Machine-learning estimates, not calculations

Formula & Symmetry & System & Theory & Result \\
\hline
SiC & F-43m & O_Si + V_Si complex [+1], 3C & surrogate HSE06 & activation energy for migration 7.47 eV \\
tetragonal ZrO2 & - & Ti_i [+4] & ML-predicted r2SCAN & migration enthalpy 2.43 eV \\
Al2O3 & C2/m & interstitial F atoms, q = +1, θ-phase & ML-predicted r2SCAN & diffusion barrier 1.35 eV \\
ZnSe & F-43m & sulfur hopping via vacancies, zinc-blende, on Se's site, paired with a vacancy of Se, charge -2 & ML-predicted r2SCAN & diffusion barrier 2.47 eV \\